ML estimates for possibly hypothetical materials (not simulated directly)

Fm-3m Ag(111) on Pm-3m SrTiO3(100)
functional: ML-r²SCAN+rVV10 with HSE06 band edges
remark: this method failed a lab check
Schottky barrier to the conduction band: 0.2 eV

monoclinic bismuth dioxide (100)/orthorhombic K₂PtS₂(011) interface
functional: ML-r²SCAN+rVV10
remark: this method failed a lab check
work of separation W_sep: 0.8 J/m2